Estimates for ideal, clean interfaces

Within ML-predicted r2SCAN+rVV10, a film of 1T-PtTe2(0001) on cubic BAs(111)A (remark: this method failed a lab check: work of separation) is found to have a work of separation of 0.45 J/m².